{"compound": "(010) Fe16B3 surface", "space_group": "C2/c, no. 15", "method": "ML-RPBE", "work function [eV]": 4.00}
{"compound": "Y6GaTe3S2", "space_group": "C2/m", "system": "(10-1) surface", "method": "ML-r2SCAN+rVV10", "work function [eV]": 3.08}
{"compound": "(011) Ta3RhB3 surface", "space_group": "Cmcm, no. 63", "method": "ML-r²SCAN", "work function [eV]": 4.31}
{"compound": "(011) Ba3Au4Bi4 surface", "space_group": "Immm, no. 71", "method": "ML-r2SCAN+rVV10", "work function [eV]": 3.26}
{"compound": "(21-31) Er2Ru3Sc surface", "space_group": "R-3m, no. 166", "method": "ML-r²SCAN", "work function [eV]": 3.22}
{"compound": "(001) HfTa2B4 surface", "space_group": "Immm, no. 71", "method": "ML-r²SCAN", "work function [eV]": 4.16}
{"compound": "(111) LaGe2Zn2 surface", "space_group": "P4/nmm, no. 129", "method": "ML-r²SCAN", "work function [eV]": 3.87}
{"compound": "(111) Cs2UNpS4 surface", "space_group": "P2/m, no. 10", "method": "ML-rev-vdW-DF2", "work function [eV]": 2.29}
{"compound": "Pd2InGa", "space_group": "P4/mmm", "system": "(001) surface", "method": "ML-r²SCAN", "work function [eV]": 3.80}
{"compound": "(100) PrIr2GaSi surface", "space_group": "P4/nmm, no. 129", "method": "ML-r²SCAN", "work function [eV]": 4.02}
{"compound": "(110) YbAu3Al7 surface", "space_group": "Cmc21, no. 36", "method": "ML-r²SCAN", "work function [eV]": 4.10}
{"compound": "(100) Y2Rh2Cu surface", "space_group": "C2/c, no. 15", "method": "ML-r²SCAN", "work function [eV]": 3.25}
{"compound": "(211) BeVSi4 surface", "space_group": "P4/mmm, no. 123", "method": "ML-GGA-PBEsol", "work function [eV]": 4.57}
{"compound": "ScHf2Si2", "space_group": "P4/mbm", "system": "(201) surface", "method": "ML-r²SCAN", "work function [eV]": 4.03}
{"compound": "(100) HfAl surface", "space_group": "Cmmm, no. 65", "method": "ML-r²SCAN", "work function [eV]": 4.08}
{"compound": "(101) Sc6S2Se surface", "space_group": "C2/m, no. 12", "method": "ML-r2SCAN+rVV10", "work function [eV]": 3.28}